NiZr6Se2 (space group No. 189) / ML-HSE06 / predicted band gap: 0.0 eV
W3Ga4Gd4SO24 (space group No. 1) / ML-HSE06 / predicted band gap: 4.5 eV
AmSnAlO6 (space group No. 163) / ML-HSE06 / predicted band gap: 2.3 eV
Sr5CaRu3H18 (space group P3m1) / ML-HSE06 / predicted band gap: 3.6 eV